Machine-learning estimates, not calculations

Pm-3n Nb3Sn(110) on Fm-3m NdSb(100) by surrogate r2SCAN+rVV10 => W_sep 2.22 J/m2